Surrogate-model predictions

- polar orthorhombic HfO2 in Pca21, Mn interstitial adjacent to a single In atom replacing Hf: estimated HSE06 fixed-charge binding energy (q = -3) 0.06 eV
- 4H-SiC, Ga on C's site next to Ga on Si's site: ML-estimated HSE06 binding energy of the complex formed via Ga_C(-1) + Ga_Si(-1) → Ga_C–Ga_Si(-2) -0.81 eV
- wurtzite GaN in P63mc, interstitial Be next to interstitial Ni: ML-predicted HSE06 Fermi-level-dependent binding energy at the valence band's top -1.69 eV
- β-Ga2O3, Mg_Ga substitutional defect as a nearest neighbour of Lu on the Ga sublattice: ML-predicted HSE06 complex binding energy with E_F at the host's own trapped hole's level 0.22 eV
- monoclinic ZrO2, H at an interstitial site as a nearest neighbour of Mo occupying one Zr site: ML-predicted HSE06 binding energy with the Fermi level at mid-gap -0.19 eV
- Hf0.5Zr0.5O2 in hafnia's polar orthorhombic form, with Hf and Zr in alternate (001) planes, nearest-neighbor pair of tungsten in place of one hafnium atom and a scandium atom occupying a hafnium site: surrogate HSE06 stabilization energy of the pair in Sc_Hf(-1) + W_Hf(+1) → Sc_Hf–W_Hf(0) 0.25 eV
- wurtzite AlN, Si_N-Co_i pair: ML-predicted HSE06 pair binding energy at total charge 0 1.33 eV
- bixbyite Sc2O3, S on O's site next to Y on Sc's site: estimated HSE06 (remark: shallow levels aren't counted) E(+2/0) − E_VBM 1.99 eV
- corundum (Al2O3), Te on O's site next to a vacancy of O: ML-HSE06 neutral binding energy 1.11 eV
- bixbyite Y2O3, first-neighbour pair formed by the C_i defect and Ca substituting for Y: surrogate HSE06 charge-neutral pair binding energy 2.94 eV
- bixbyite In2O3, Mo on In's site next to interstitial Co: ML-predicted HSE06 neutral binding energy -0.09 eV
- zinc-blende ZnS, +1 state of Nb substituting Zn and migrating via a Zn vacancy: ML-r2SCAN diffusion barrier 1.71 eV